A fitted model's guesses for materials that may not exist:

Crystal & Space group & System & Functional & r2SCAN-BTE orientationally averaged lattice thermal conductivity at 300 K in the isotopically pure limit [W m⁻¹ K⁻¹] \\
\hline
CsAlTeS & Cc & temperature: 300 & ML-r²SCAN & 0.70 \\